Machine-learning estimates, not calculations

Formula & Theory & Remark & W$_{sep}$ [J m-2] \\
\hline
Fm-3m PbSe(110) on Fd-3m Si(110) & ML-r2SCAN+rVV10 & - & 1.2 \\
NbTe$_4$(111) deposited on BaCu$_2$S$_2$(001) & ML-r2SCAN+rVV10 & this method failed a lab check: work of separation & 0.9 \\
TiC(100) deposited on Th(100) & ML-r2SCAN+rVV10 & - & 2.9 \\
P63/mmc Ti3SiC2(0001) on Pnma CaH2(001) & ML-r2SCAN+rVV10 & this method failed a lab check: work of separation & 1.7 \\
Pnnm InS(101) on R-3 CaSnO3(01-12) & ML-r2SCAN+rVV10 & - & 1 \\
CoAl(110) on WSi2(101) (molybdenum disilicide structure) & ML-r2SCAN+rVV10 & this method has passed no lab check, and failed one on pairs that react & 4.2 \\
PtSn(10$\bar{1}$0) deposited on ZrTe(10$\bar{1}$0) & ML-r2SCAN+rVV10 & - & 0.7 \\
Ti(10$\bar{1}$1) deposited on HfMo$_2$(110) & ML-r2SCAN+rVV10 & - & 4.6 \\
hexagonal GaN(10$\bar{1}$0) deposited on Nd$_2$O$_2$Se(0001) & ML-r2SCAN+rVV10 & - & 1.3 \\
Ag(100) deposited on Rb$_2$Se$_3$(110) & ML-r2SCAN+rVV10 & this method failed a lab check: work of separation & 0.7 \\